Surrogate-model predictions

Calculations on the hexagonal WC(10-10)/orthorhombic SiSe<sub>2</sub>(110) interface with ML-r2SCAN+rVV10 (remark: this method failed a lab check: work of separation) yield a work of separation (WoS) of 0.35 J/m2.
With ML-r2SCAN+rVV10, we obtain for the CsCl-type HoHg(111)/hexagonal Nb<sub>2</sub>AlC(0001) interface a work of separation (WoS) of 3.28 J/m2.
With ML-r2SCAN+rVV10, we obtain for the cubic Cu<sub>3</sub>Au(110)/orthorhombic Y<sub>3</sub>TaO<sub>7</sub>(100) interface (remark: this method failed a lab check: work of separation) a work of separation (WoS) of 1.24 J/m2.
With ML-r2SCAN+rVV10, we obtain for the monoclinic TaSe<sub>3</sub>(001)/cubic FeCo(110) interface a work of separation (WoS) of 1.98 J/m2.
With ML-r2SCAN+rVV10, we obtain for P21/m HfTe3(001) on P6/mmm SrAg5(0001) a work of separation (WoS) of 1.1 J/m2.
Calculations on Fm-3m Pt(100) on P42/mmc PtS(001) with ML-r2SCAN+rVV10 (remark: this method failed a lab check: work of separation) yield a work of separation (WoS) of 2.33 J/m2.
With ML-r2SCAN+rVV10, we obtain for the CsCl-type ThTe(110)/tetragonal BaTiO<sub>3</sub>(100) interface (remark: this method failed a lab check: work of separation) a work of separation (WoS) of 2.49 J/m2.
Calculations on the TiSi<sub>2</sub>(010) [Cmcm]/rock-salt TbAs(100) interface with ML-r2SCAN+rVV10 yield a work of separation (WoS) of 1.85 J/m2.
With ML-r2SCAN+rVV10, we obtain for the C15 PrMg<sub>2</sub>(111)/hexagonal Zn(0001) interface a work of separation (WoS) of 1.98 J/m2.
With ML-r2SCAN+rVV10, we obtain for the cubic Mo<sub>3</sub>Si(110)/hexagonal NbN(10-11) interface a work of separation (WoS) of 4.84 J/m2.
Calculations on the fluorite-type NiSi<sub>2</sub>(110)/trigonal MgBr<sub>2</sub>(0001) interface with ML-r2SCAN+rVV10 (remark: this method failed a lab check: work of separation) yield a work of separation (WoS) of 0.24 J/m2.
Calculations on the fcc Au(100)/A15 Nb<sub>3</sub>Au(100) interface with ML-r2SCAN+rVV10 yield a work of separation (WoS) of 3.72 J/m2.
With ML-r2SCAN+rVV10, we obtain for the spinel MgIn<sub>2</sub>S<sub>4</sub>(100)/orthorhombic MoO<sub>3</sub>(100) interface a work of separation (WoS) of 0.18 J/m2.
With ML-r2SCAN+rVV10, we obtain for the hexagonal Pt<sub>2</sub>Si<sub>3</sub>(0001)/cubic Ba<sub>3</sub>SnO(111) interface a work of separation (WoS) of 2.3 J/m2.
With ML-r2SCAN+rVV10, we obtain for Pnnm Pd2B(010) on Fm-3m YH2(111) a work of separation (WoS) of 2.25 J/m2.
With ML-r2SCAN+rVV10, we obtain for P-3m1 ZrTe2(0001) on Pm-3m LaPb3(110) a work of separation (WoS) of 0.84 J/m2.
With ML-r2SCAN+rVV10, we obtain for Cmcm HfSi2(010) on Cmcm Gd3NbO7(010) (remark: this method failed a lab check: work of separation) a work of separation (WoS) of 1.3 J/m2.
Calculations on the tetragonal TiAl(001)/B2 HoRh(100) interface with ML-r2SCAN+rVV10 yield a work of separation (WoS) of 4.72 J/m2.
With ML-r2SCAN+rVV10, we obtain for Ni(001) on V2O5(001) (shcherbinaite structure) (remark: this method failed a lab check: a work of adhesion's change between two substrates) an interfacial cleavage energy of 1.34 J/m2.
Calculations on the cubic Sr<sub>3</sub>SnO(100)/cubic YB<sub>12</sub>(100) interface with ML-r2SCAN+rVV10 yield a work of separation (WoS) of 2.16 J/m2.
Calculations on the Ca(001)/V-terminated VB<sub>2</sub>(0001) (aluminium diboride structure) interface with ML-r2SCAN+rVV10 (remark: this method has passed no lab check, and failed one on pairs that react) yield an interfacial cleavage energy of 1.95 J/m2.
With ML-r2SCAN+rVV10, we obtain for the fcc Ag(100)/bcc Li(100) interface a work of separation (WoS) of 1.79 J/m2.
Calculations on the cubic YNiBi(110)/orthorhombic Ca<sub>3</sub>SiO(100) interface with ML-r2SCAN+rVV10 yield a work of separation (WoS) of 1.53 J/m2.
Calculations on the tetragonal Ta<sub>3</sub>B<sub>2</sub>(110)/bcc Ta(110) interface with ML-r2SCAN+rVV10 yield a work of separation (WoS) of 5.98 J/m2.